Estimates from a network trained on simulations for real and hypothetical materials (not simulated directly).

We ran ML-r²SCAN with HSE06 band edges on B-site Pt in Al₂Sn(BO₃)₂F₂ (space group I4₁/amd) (remark: further charges may be stable) and found that its ε(1+/0) − E_v is 1.41 eV.

When In-site Sc in MgIn₂SnAs₄ (space group I4̄2m) is calculated with ML-r²SCAN+rVV10 with HSE06 band edges (remark: further charges may be stable), the ε(1+/0) − E_v is 0.01 eV.

We ran ML-HSE06 hybrid DFT on Sb-site Se in InSbO₄ (space group P2₁/c) (remark: further charges may be stable) and found that its ε(1+/0) − E_v is 2.07 eV.

When Mg-site Al in Ba₂MgBiSb (space group Cmc2₁) is calculated with ML-r²SCAN+rVV10 with HSE06 band edges (remark: further charges may be stable), the ε(1+/0) − E_v is 1.12 eV.

We ran ML-HSE06 hybrid DFT on the F vacancy in FrIF₆ (space group P6₃/mcm) (remark: further charges may be stable) and found that its ε(1+/0) − E_v is 2.41 eV.

When N-site S in WN₂ (space group P6₃/mmc) is calculated with ML-HSE06 hybrid DFT (remark: further charges may be stable), the ε(1+/0) − E_v is 1.64 eV.

We ran ML-r²SCAN with HSE06 band edges on O-site F in Li₃PO₄ (space group Pmn2₁) (remark: further charges may be stable) and found that its ε(1+/0) − E_v is 5.06 eV.

We ran ML-DD-RSH-CAM on P-site S in MgP₂ (space group P4₃2₁2) (remark: further charges may be stable) and found that its ε(1+/0) − E_v is 1.63 eV.

We ran ML-r²SCAN with HSE06 band edges on Ge on Sb's site in Pa3Rh3Sb4 (space group I-43d) (remark: further charges may be stable) and found that its ε(1+/0) − E_v is 0.20 eV.

When the Sn self-interstitial in GeSn₇O₁₆ (space group Immm) is calculated with ML-HSE06 hybrid DFT (remark: further charges may be stable), the ε(1+/0) − E_v is 2.92 eV.

When Ti-site vanadium in Hf₂TiS₆ (space group C2/m) is calculated with ML-HSE06 hybrid DFT (remark: further charges may be stable), the ε(1+/0) − E_v is 0.08 eV.

We ran ML-r²SCAN+rVV10 with HSE06 band edges on interstitial H in Ag2CdGeSe4 (space group I-42m) (remark: further charges may be stable) and found that its ε(1+/0) − E_v is 0.81 eV.